* NiAs (10-10)/perovskite CaSnO3 (001) contact, fit 2: ML-r2SCAN+rVV10 with HSE06 band edges (remark: this method failed a lab check) φBn 0.67 eV
* Fe2B (001)/trigonal GeO2 (10-10) contact, fit 3: ML-r2SCAN+rVV10 with HSE06 band edges (remark: this method failed a lab check) φBn 1.20 eV
* HfTe3 (001)/CdO (100) contact: ML-r2SCAN+rVV10 with HSE06 band edges (remark: this method failed a lab check) φBn 0.03 eV
* Ag (110)/c-BN (110) contact: ML-r2SCAN+rVV10 with HSE06 band edges (remark: this method failed a lab check) φBn 1.97 eV
* Sr (0001)/GaF3 (0001) contact: ML-r2SCAN+rVV10 with HSE06 band edges (remark: this method failed a lab check) φBn 0.35 eV
* Pm-3m MgAg(100) on F-43m GaSb(100): ML-r2SCAN+rVV10 with HSE06 band edges (remark: this method failed a lab check) φBn 0.50 eV
* Co2FeAl (100)/Rb2PtC2 (10-10) contact: ML-r2SCAN+rVV10 with HSE06 band edges (remark: this method failed a lab check) φBn 0.77 eV
* Pmmn CuTe(001) on R-3m B6As(10-11): ML-r2SCAN+rVV10 with HSE06 band edges (remark: this method failed a lab check) φBn 1.36 eV
* P63/mmc Sm(0001) on P63/mmc GaS(0001): ML-r2SCAN+rVV10 with HSE06 band edges (remark: this method failed a lab check; 4f levels left out) φBn 1.16 eV
* NbAs (101)/tetragonal HfO2 (101) contact: ML-r2SCAN+rVV10 with HSE06 band edges (remark: this method failed a lab check) φBn 2.14 eV
* BaPd (111)/Sr2GeSe4 (100) contact: ML-r2SCAN+rVV10 with HSE06 band edges (remark: this method failed a lab check) φBn 0.33 eV
* Zn (0001)/RbErS2 (10-14) contact: ML-r2SCAN+rVV10 with HSE06 band edges (remark: this method failed a lab check; 4f levels left out) φBn 0.97 eV
* SrSn2As2 (0001)/trigonal La2O3 (0001) contact: ML-r2SCAN+rVV10 with HSE06 band edges (remark: this method failed a lab check) φBn 2.52 eV
* WN (0001)/In2O3 (110) contact: ML-r2SCAN+rVV10 with HSE06 band edges (remark: this method failed a lab check) φBn -0.46 eV
* Ag (111)/SrCN2 (11-20) contact, fit 3: ML-r2SCAN+rVV10 with HSE06 band edges (remark: this method failed a lab check) φBn 2.43 eV
* P4/mmm MnPt(110) on Pm-3m Sr3PN(100): ML-r2SCAN+rVV10 with HSE06 band edges (remark: this method failed a lab check) φBn 0.74 eV
* Pd3B (010)/Si2CN4 (100) contact: ML-r2SCAN+rVV10 with HSE06 band edges (remark: this method failed a lab check) φBn 3.52 eV
* Ba2Nb5O9 (001)/cubic ZnS (110) contact: ML-r2SCAN+rVV10 with HSE06 band edges (remark: this method failed a lab check) φBn 0.48 eV
* WSi2 (001)/Ta3N5 (110) contact: ML-r2SCAN+rVV10 with HSE06 band edges (remark: this method failed a lab check) φBn 0.20 eV
* I4/mmm TiAl3(001) on R-3m Ba3Nb2O8(01-12), fit 2: ML-r2SCAN+rVV10 with HSE06 band edges (remark: this method failed a lab check) φBn 1.55 eV
* Pm-3m Sc3InN(110) on Fd-3m La2Zr2O7(110): ML-r2SCAN+rVV10 with HSE06 band edges (remark: this method failed a lab check) φBn 1.03 eV
* HoHg (110)/MgAl2C2 (0001) contact: ML-r2SCAN+rVV10 with HSE06 band edges (remark: this method failed a lab check; 4f levels left out) φBn 1.47 eV
* Co2FeAl (111)/AlF3 (10-14) contact, fit 2: ML-r2SCAN+rVV10 with HSE06 band edges (remark: this method failed a lab check) φBn 3.26 eV
* Cu6Sn5 (100)/Pb3O4 (100) contact: ML-r2SCAN+rVV10 with HSE06 band edges (remark: this method failed a lab check) φBn 0.08 eV
* Pt (110)/KErTe2 (10-14) contact: ML-r2SCAN+rVV10 with HSE06 band edges (remark: this method failed a lab check; 4f levels left out) φBn 0.97 eV
* P6/mmm LaCu2(10-10) on P-4m2 InGaAs2(001) [zincblende (100)]: ML-r2SCAN+rVV10 with HSE06 band edges (remark: this method failed a lab check) φBn 0.03 eV
* P-62m TaN(10-11) on Fm-3m ZrO2(111): ML-r2SCAN+rVV10 with HSE06 band edges (remark: this method failed a lab check) φBn 1.06 eV
* Pnma PdSi(011) on F-43m BAs(111)A, fit 3: ML-r2SCAN+rVV10 with HSE06 band edges (remark: this method failed a lab check) φBn 1.31 eV
* NiAl (110)/CuBS2 (110) contact: ML-r2SCAN+rVV10 with HSE06 band edges (remark: this method failed a lab check) φBn 1.33 eV
* P41212 Ti5Si4(100) on I-42m Cu2CdSnTe4(001): ML-r2SCAN+rVV10 with HSE06 band edges (remark: this method failed a lab check) φBn 0.30 eV
* Pnma Fe3C(110) on P63cm YInO3(11-20): ML-r2SCAN+rVV10 with HSE06 band edges (remark: this method failed a lab check) φBn 0.37 eV
* P63/mmc Ta3AlC2(0001) on R-3m Bi2Se3(0001): ML-r2SCAN+rVV10 with HSE06 band edges (remark: this method failed a lab check) φBn -0.67 eV